Within ML-r2SCAN+U shifted to the HSE06 gap, Y2(TiO3)3 (space group Pnma) is found to have an energy at which direct absorption first reaches 1 per micrometre of 4.2 eV.